orthorhombic AlAgSeS (Cmm2, No. 35)
functional: ML-r2SCAN meta-GGA
elastic constant (C66): 15 GPa